Estimated by a model fitted to DFT

Compound & System & Functional & Binding energy when E_F lies at the conduction band's bottom [eV] \\
\hline
monoclinic HfO2 & single H interstitial immediately neighbouring one P atom in place of a host Hf atom & ML-predicted HSE06 & 0.53 \\